Estimates for ideal, clean interfaces

TiO(20-1) on a TmMg(110) substrate; ML-predicted r2SCAN+rVV10; work of separation per unit area 2.3 J m⁻²
FeNi3(111) on a LaB6(111) substrate; ML-predicted r2SCAN+rVV10; work of separation per unit area 2.9 J m⁻²